Learned estimates of DFT results (not calculations):

* HfRh on In2AsP(110): ML-r²SCAN with HSE06 band edges (remark: this method failed a lab check) electron barrier -0.1 eV
* Si(110) contacted by YIr: ML-r²SCAN with HSE06 band edges (remark: this method failed a lab check) electron barrier 0.4 eV
* N-terminated diamond(111) contacted by HfSi2: ML-r²SCAN with HSE06 band edges (remark: this method failed a lab check) electron barrier 1.6 eV
* TaB on GaN(000-1): ML-r²SCAN with HSE06 band edges (remark: this method failed a lab check) electron barrier 0.2 eV
* MgIn on CdSe(0001): ML-r²SCAN with HSE06 band edges (remark: this method failed a lab check) electron barrier -0.4 eV
* Ti2N on GaSb(001): ML-r²SCAN with HSE06 band edges (remark: this method failed a lab check) electron barrier 0.4 eV
* AlSb(001) contacted by TaNi3: ML-r²SCAN with HSE06 band edges (remark: this method failed a lab check) electron barrier 1.0 eV
* ZnTe(110) contacted by Zr5Ge3: ML-r²SCAN with HSE06 band edges (remark: this method failed a lab check) electron barrier 0.9 eV
* BAs(001) contacted by Hf2Ga3: ML-r²SCAN with HSE06 band edges (remark: this method failed a lab check) electron barrier 1.1 eV
* AlGaAs2(110) contacted by Y2In: ML-r²SCAN with HSE06 band edges (remark: this method failed a lab check) electron barrier 0.7 eV
* Si(100) contacted by VNi3: ML-r²SCAN with HSE06 band edges (remark: this method failed a lab check) electron barrier 0.5 eV
* GaN(000-1) contacted by Cu2Sb: ML-r²SCAN with HSE06 band edges (remark: this method failed a lab check) electron barrier 1.6 eV
* Si(111) contacted by Cr, with interfacial Ba: ML-r²SCAN with HSE06 band edges (remark: this method failed a lab check) electron barrier 0.3 eV
* N-terminated diamond(110) contacted by VSn2: ML-r²SCAN with HSE06 band edges (remark: this method failed a lab check) electron barrier 2.4 eV
* Ru2B3 on H-terminated diamond(001): ML-r²SCAN with HSE06 band edges (remark: this method failed a lab check) electron barrier 4.8 eV
* Ga2AsSb(001) contacted by ScCu2Ga: ML-r²SCAN with HSE06 band edges (remark: this method failed a lab check) electron barrier -0.2 eV
* GaN(10-10) contacted by WP2: ML-r²SCAN with HSE06 band edges (remark: this method failed a lab check) electron barrier 0.6 eV
* O-terminated diamond(100) contacted by Ti3Pt5: ML-r²SCAN with HSE06 band edges (remark: this method failed a lab check) electron barrier 3.0 eV
* Si(111) contacted by W5Si3, with interfacial As: ML-r²SCAN with HSE06 band edges (remark: this method failed a lab check) electron barrier 0.4 eV
* Ga2AsP(110) contacted by RuB2: ML-r²SCAN with HSE06 band edges (remark: this method failed a lab check) electron barrier 1.0 eV
* AlN(000-1) contacted by MoB: ML-r²SCAN with HSE06 band edges (remark: this method failed a lab check) electron barrier 2.4 eV
* CdS(10-10) contacted by PdGa: ML-r²SCAN with HSE06 band edges (remark: this method failed a lab check) electron barrier 0.4 eV
* Si(110) contacted by Ni3Sn4: ML-r²SCAN with HSE06 band edges (remark: this method failed a lab check) electron barrier 0.6 eV
* TiZn3 on CdTe(001): ML-r²SCAN with HSE06 band edges (remark: this method failed a lab check) electron barrier 0.4 eV